Machine-learning estimates, not calculations

ML-estimated r2SCAN+rVV10 gives NiAl(110) (Pm-3m) on a Ni(111) (Fm-3m) substrate a separation work of 4.08 J/m^2.
ML-estimated r2SCAN+rVV10 gives Fe3O4(110) (Fd-3m) on a NiSb2(110) (Pnnm) substrate a separation work of 1.42 J/m^2.
ML-estimated r2SCAN+rVV10 predicts that NbO(110) (Pm-3m) on a Pd(100) (Fm-3m) substrate has a separation work of 2.92 J/m^2.
ML-estimated r2SCAN+rVV10 predicts that LaPt2(110) (Fd-3m) on a SrTl(110) (Pm-3m) substrate has a separation work of 2.09 J/m^2.
ML-estimated r2SCAN+rVV10 predicts that Ti2N(110) (anti-rutile structure) with a Ba(110) overlayer (remark: this method has passed no lab check, and failed one on pairs that react) has an ideal work of separation (W_sep) of 1.69 J/m^2.
ML-estimated r2SCAN+rVV10 gives CoSi2(111) (fluorite structure) with a Rh(001) overlayer (remark: this method has passed no lab check, and failed one on pairs that react) an ideal work of separation (W_sep) of 4.86 J/m^2.
ML-estimated r2SCAN+rVV10 gives Sr(111) on MgWO4(−111) (wolframite structure) (remark: this method failed a lab check: a work of adhesion's change between two substrates) an ideal work of separation (W_sep) of 1.32 J/m^2.
ML-estimated r2SCAN+rVV10 gives Fd-3m LuIr2(110) on Cmc21 Gd3GaO6(110) (remark: this method failed a lab check: work of separation) a separation work of 2.08 J/m^2.